Task: estimate the ML-r2SCAN+rVV10 result for rhombohedral Sr₂TePdO₇ (R3̄).
Answer: mh* (ab plane) 4 m_e

Task: estimate the ML-r2SCAN meta-GGA result for Li2Ca2Mg2Sn2Te7 (R-3m).
Answer: mh* (ab plane) 0.4 m_e